Estimates from a network trained on simulations

With ML-r²SCAN, we obtain for neodymium tantalate (NdTaO4) [Pbca] a h⁺ polaron binding energy of 321 meV.
Calculations on AgCd2InS4 [Fmm2] with ML-r²SCAN+rVV10 and r²SCAN yield a h⁺ polaron binding energy of 36 meV.